# Estimates from a network trained on simulations for known or invented materials (not first-principles results)

crystal & theory & remark & n-type Schottky barrier [eV] \\
\hline
TaS$_{2}$ contact to AlGaN$_{2}$(10$\bar{1}$0) & ML-r2SCAN with HSE06 band edges & this method failed a lab check & 1.89 \\
Nb$_{3}$Ga contact to Ge(100) & ML-r2SCAN with HSE06 band edges & this method failed a lab check & 0.49 \\